Output of a DFT surrogate for known or invented materials (not simulated directly):

Within ML-DFT-r2SCAN, Zr7As2Al2 (Imm2) is found to have a minimum plasma frequency of 1.61 eV.

Zr3Rh3Si (C2/m) was studied in ML-DFT-r2SCAN, where its minimum plasma frequency equals 2.26 eV.

CaLa2Mn2O7 (I4/mmm) was studied in ML-r2SCAN+U, where its minimum plasma frequency equals 0.25 eV.

Mn3IrN (P-4m2) was studied in ML-DFT-r2SCAN, where its minimum plasma frequency equals 2.10 eV.

Tb2Ti2B24C (Amm2) was studied in ML-DFT-r2SCAN, where its minimum plasma frequency equals 2.26 eV.

TaAl3Zn14Sn7 (Cmcm) was studied in ML-DFT-r2SCAN, where its minimum plasma frequency equals 2.89 eV.

Mn2TiSe6 (C2/m) was studied in ML-r2SCAN+rVV10, where its minimum plasma frequency equals 0.62 eV.

Ge5Sn7 (Pmm2) was studied in ML-DFT-r2SCAN, where its minimum plasma frequency equals 2.89 eV.

YCo2RuGa4 (R-3m) was studied in ML-DFT-r2SCAN, where its minimum plasma frequency equals 1.47 eV.

Within ML-DFT-r2SCAN, La2Al3Si (Pmm2) is found to have a minimum plasma frequency of 2.88 eV.

Within ML-DFT-r2SCAN, V8Rh2Ge (C2/m) is found to have a minimum plasma frequency of 2.02 eV.

NbW6Ta5 (Immm) was studied in ML-DFT-r2SCAN, where its minimum plasma frequency equals 7.12 eV.

FeCo3Ni4Ge4 (P-1) was studied in ML-DFT-r2SCAN, where its minimum plasma frequency equals 2.34 eV.

U2Zn2C3 (C2/m) was studied in ML-DFT-r2SCAN, where its minimum plasma frequency equals 1.08 eV.

Within ML-DFT-r2SCAN, In3TiP5 (P63/mcm) is found to have a minimum plasma frequency of 2.60 eV.

Sr2NiAg3Si2 (P3m1) was studied in ML-DFT-r2SCAN, where its minimum plasma frequency equals 1.42 eV.

Ir2CuSn (Pmmn) was studied in ML-DFT-r2SCAN, where its minimum plasma frequency equals 4.43 eV.

BaAl2Ga2 (I4/mmm) was studied in ML-DFT-r2SCAN, where its minimum plasma frequency equals 2.91 eV.

Within ML-DFT-r2SCAN, Pt3CrS8 (P63mc) is found to have a minimum plasma frequency of 0.57 eV.

Within ML-DFT-r2SCAN, TiMoC2 (Pnma) is found to have a minimum plasma frequency of 2.36 eV.

Within ML-DFT-r2SCAN, Re2CoAl8 (C2/m) is found to have a minimum plasma frequency of 1.87 eV.

Within ML-DFT-r2SCAN, Sc2ZrCrGa4 (Amm2) is found to have a minimum plasma frequency of 1.59 eV.

Fe3NiRh2Ga3 (P-62m) was studied in ML-DFT-r2SCAN, where its minimum plasma frequency equals 3.89 eV.

Within ML-DFT-r2SCAN, Y4Pt2Ag (R-3m) is found to have a minimum plasma frequency of 3.51 eV.

Ti7Ni3 (Cm) was studied in ML-DFT-r2SCAN, where its minimum plasma frequency equals 1.23 eV.

Hf2Nb3V4Si2Mo3 (P-4) was studied in ML-DFT-r2SCAN, where its minimum plasma frequency equals 2.22 eV.

Mn3Co4Ni3Ir4Pd3Rh (Pmmm) was studied in ML-DFT-r2SCAN, where its minimum plasma frequency equals 3.12 eV.

Within ML-DFT-r2SCAN, CoMn2Ir (P4mm) is found to have a minimum plasma frequency of 2.78 eV.

Within ML-DFT-r2SCAN, Y5Si (P21/m) is found to have a minimum plasma frequency of 1.11 eV.

Within ML-DFT-r2SCAN, Rh2ZrZn3 (Pm) is found to have a minimum plasma frequency of 2.75 eV.

Within ML-DFT-r2SCAN, Sr24Nb8GaAg6Pd9 (Fmmm) is found to have a minimum plasma frequency of 1.11 eV.

Within ML-DFT-r2SCAN, Nb12LiSc3 (Pmmm) is found to have a minimum plasma frequency of 2.77 eV.